Estimated by a model fitted to DFT

{"formula": "2H-aluminum nitride", "case": "La_Al-Zr_Al pair", "xc": "ML-HSE", "binding energy of the complex (EF = Ev + Eg/2, isolated defects minus complex) [eV]": 0.13}
{"formula": "diamond cubic silicon", "sg": "No. 227", "case": "Co_i-Cu_i pair", "xc": "ML-predicted HSE", "binding energy of the complex (Co_i (q = 0) + Cu_i (q = 0) ⇌ (Co_i-Cu_i) (q = 0), isolated defects minus complex) [eV]": 0.64}
{"formula": "alpha-quartz GeO2", "sg": "P3121", "case": "Y on Ge's site next to interstitial F", "xc": "surrogate HSE", "binding energy of the complex (EF = Ev + Eg/2, isolated defects minus complex) [eV]": 0.22}
{"formula": "hexagonal gallium nitride", "case": "I_N-In_Ga pair", "xc": "ML-HSE", "binding energy of the complex (n-type limit, EF = Ec, isolated defects minus complex) [eV]": 0.14}
{"formula": "2H-molybdenum disulfide", "case": "Ca_Mo-W_Mo pair", "xc": "ML-HSE", "binding energy of the complex (Ca_Mo (q = -1) + W_Mo (q = 0) ⇌ (Ca_Mo-W_Mo) (q = -1), isolated defects minus complex) [eV]": 0.08}
{"formula": "bixbyite indium oxide", "case": "Si_O-Sn_In pair", "xc": "ML-predicted HSE", "binding energy of the complex (Si_O (q = 0) + Sn_In (q = +1) ⇌ (Si_O-Sn_In) (q = +1), isolated defects minus complex) [eV]": 0.46}
{"formula": "diamond-cubic Ge", "sg": "Fd-3m", "case": "S on Ge's site next to interstitial Co", "xc": "ML-estimated HSE", "binding energy of the complex (neutral defects, isolated defects minus complex) [eV]": 0.74}
{"formula": "ZnTe", "sg": "F-43m", "case": "N on Te's site next to Y on Zn's site", "xc": "ML-estimated HSE", "binding energy of the complex (N_Te (q = -1) + Y_Zn (q = +1) ⇌ (N_Te-Y_Zn) (q = 0), isolated defects minus complex) [eV]": 0.85}
{"formula": "2H-tungsten diselenide", "case": "Mg_W-Si_W pair", "xc": "estimated HSE", "binding energy of the complex (Mg_W (q = -1) + Si_W (q = 0) ⇌ (Mg_W-Si_W) (q = -1), isolated defects minus complex) [eV]": 0.64}
{"formula": "monoclinic HfO2", "sg": "P21/c", "case": "F on O's site next to La on Hf's site", "xc": "surrogate HSE", "binding energy of the complex (F_O (q = -1) + La_Hf (q = -1) ⇌ (F_O-La_Hf) (q = -2), isolated defects minus complex) [eV]": 0.54}
{"formula": "HfSiO4", "sg": "I41/amd", "case": "As on O's site next to Hf on O's site", "xc": "ML-HSE", "binding energy of the complex (As_O (q = -1) + Hf_O (q = +4) ⇌ (As_O-Hf_O) (q = +3), isolated defects minus complex) [eV]": 3.51}
{"formula": "IGZO", "sg": "No. 10", "case": "As_Ga-As_O pair, alloy with ordered site occupancy", "xc": "ML-estimated HSE", "binding energy of the complex (As_Ga (q = +2) + As_O (q = -1) ⇌ (As_Ga-As_O) (q = +1), isolated defects minus complex) [eV]": 1.6}
{"formula": "alpha-tin monoxide", "sg": "No. 129", "case": "F_O-Be_i pair", "xc": "surrogate HSE", "binding energy of the complex (p-type limit, EF = Ev, isolated defects minus complex) [eV]": -0.41}
{"formula": "cubic diamond (carbon)", "case": "N_C-Si_C pair", "xc": "ML-estimated HSE", "binding energy of the complex (N_C (q = +1) + Si_C (q = 0) ⇌ (N_C-Si_C) (q = +1), isolated defects minus complex) [eV]": 1.14}
{"formula": "ZB gallium arsenide", "case": "Mo_Ga-Cr_i pair", "xc": "estimated HSE", "binding energy of the complex (Mo_Ga (q = +1) + Cr_i (q = +1) ⇌ (Mo_Ga-Cr_i) (q = +2), isolated defects minus complex) [eV]": 0.13}
{"formula": "zinc blende Si0.5Ge0.5", "case": "Al_Si-Se_Si pair, alloy with ordered site occupancy", "xc": "estimated HSE", "binding energy of the complex (Al_Si (q = -1) + Se_Si (q = 0) ⇌ (Al_Si-Se_Si) (q = -1), isolated defects minus complex) [eV]": 0.15}
{"formula": "α-alumina", "case": "Re_Al-Be_i pair", "xc": "ML-estimated HSE", "binding energy of the complex (Re_Al (q = 0) + Be_i (q = 0) ⇌ (Re_Al-Be_i) (q = 0), isolated defects minus complex) [eV]": 1.82}
{"formula": "α-quartz silica", "case": "S_O-F_i pair", "xc": "estimated HSE", "binding energy of the complex (n-type limit, EF = Ec, isolated defects minus complex) [eV]": 0.57}
{"formula": "3C-silicon carbide", "sg": "No. 216", "case": "S_C-S_C pair", "xc": "surrogate HSE", "binding energy of the complex (neutral defects, isolated defects minus complex) [eV]": -0.88}
{"formula": "zinc blende gallium phosphide", "case": "Be_Ga-Re_Ga pair", "xc": "surrogate HSE", "binding energy of the complex (Be_Ga (q = -1) + Re_Ga (q = 0) ⇌ (Be_Ga-Re_Ga) (q = -1), isolated defects minus complex) [eV]": 0.06}
{"formula": "cubic indium phosphide", "sg": "No. 216", "case": "Cu_In-V_P pair", "xc": "surrogate HSE", "binding energy of the complex (Cu_In (q = -2) + V_P (q = +1) ⇌ (Cu_In-V_P) (q = -1), isolated defects minus complex) [eV]": 1.31}
{"formula": "β-gallium oxide", "case": "Mo_Ga-Li_i pair", "xc": "ML-HSE", "binding energy of the complex (neutral defects, isolated defects minus complex) [eV]": 0.08}
{"formula": "beta-silicon nitride", "case": "Cd_Si-P_Si pair", "xc": "ML-predicted HSE", "binding energy of the complex (Cd_Si (q = -2) + P_Si (q = -3) ⇌ (Cd_Si-P_Si) (q = -5), isolated defects minus complex) [eV]": -1.92}
{"formula": "zinc blende gallium antimonide", "case": "Lu_Ga-P_Ga pair", "xc": "ML-HSE", "binding energy of the complex (Lu_Ga (q = 0) + P_Ga (q = +2) ⇌ (Lu_Ga-P_Ga) (q = +2), isolated defects minus complex) [eV]": 0.14}
{"formula": "antiferrodistortive strontium titanate", "case": "Na_Sr-Si_Ti pair", "xc": "ML-HSE", "binding energy of the complex (Na_Sr (q = -1) + Si_Ti (q = 0) ⇌ (Na_Sr-Si_Ti) (q = -1), isolated defects minus complex) [eV]": -0.11}
{"formula": "ordered Hf0.5Zr0.5O2", "sg": "No. 7", "case": "W_Hf-V_Zr pair, alloy with ordered site occupancy", "xc": "ML-HSE", "binding energy of the complex (W_Hf (q = +2) + V_Zr (q = -1) ⇌ (W_Hf-V_Zr) (q = +1), isolated defects minus complex) [eV]": 0.79}
{"formula": "bixbyite yttrium oxide", "case": "N_O-F_i pair", "xc": "ML-predicted HSE", "binding energy of the complex (N_O (q = -1) + F_i (q = -1) ⇌ (N_O-F_i) (q = -2), isolated defects minus complex) [eV]": -0.18}
{"formula": "B1 magnesium oxide", "case": "Ti_Mg-Y_Mg pair", "xc": "surrogate HSE", "binding energy of the complex (Ti_Mg (q = 0) + Y_Mg (q = 0) + e⁻ ⇌ (Ti_Mg-Y_Mg) (q = -1), isolated defects minus complex) [eV]": 0.6}
{"formula": "cubic boron nitride", "case": "Ta_B-H_i pair", "xc": "surrogate HSE", "binding energy of the complex (p-type limit, EF = Ev, isolated defects minus complex) [eV]": -0.74}
{"formula": "hexagonal La2O3", "sg": "P-3m1", "case": "Lu on La's site next to Ni on La's site", "xc": "surrogate HSE", "binding energy of the complex (Lu_La (q = 0) + Ni_La (q = 0) ⇌ (Lu_La-Ni_La) (q = 0), isolated defects minus complex) [eV]": 0.09}
{"formula": "zinc-blende ZnSe", "sg": "F-43m", "case": "Ge on Zn's site next to O on Se's site", "xc": "ML-estimated HSE", "binding energy of the complex (Ge_Zn (q = 0) + O_Se (q = 0) ⇌ (Ge_Zn-O_Se) (q = 0), isolated defects minus complex) [eV]": 0.68}
{"formula": "monoclinic zirconia", "case": "K_i-O_i pair", "xc": "ML-estimated HSE", "binding energy of the complex (EF = Ev + Eg/2, isolated defects minus complex) [eV]": 0.87}